Formula & Space group & Theory & Result \\
\hline
Ga2Na2CS6 & P21212 & ML-DFT (r2SCAN) & electronic permittivity by r2SCAN 4.06 \\
GaCu16B15S32 & Fdd2 & ML-hybrid DFT (HSE06) & electronic permittivity 6.59 \\
nickel oxide (Ni17O24) & P2/m & ML-hybrid DFT (HSE06) & electronic permittivity 6.51 \\
bismuth manganese tin sulfide (Bi2MnSnS6) & Pmn21 & ML-DFT (r2SCAN) & electronic permittivity by r2SCAN 9.3 \\
strontium magnesium indium oxide (SrMgIn2O5) & Pnma & ML-DFT (r2SCAN) & electronic permittivity 3.96 \\
ScBa2O3Br & P4/nmm & ML-hybrid DFT (HSE06) & electronic permittivity 3.76 \\
niobium cadmium silver oxide (Nb2Cd2Ag2O9) & P21/c & ML-HSEsol & electronic permittivity 6.37 \\
Na4P3C3SeN & P1 & ML-DFT (r2SCAN) & electronic permittivity 3.81 \\
sodium iron oxide (Na3Fe5O9) & C2/c & ML-r²SCAN+U and HSE06 & electronic permittivity 3.89 \\
InPrTeO6 & I-42m & ML-r²SCANh & electronic permittivity 3.67 \\
Sb2MgSnO6 & R3 & ML-DFT (r2SCAN) & electronic permittivity 4.17 \\
iron zirconium fluoride (FeZr2F11) & Ibam & ML-r²SCAN+U and HSE06 & electronic permittivity 2.44 \\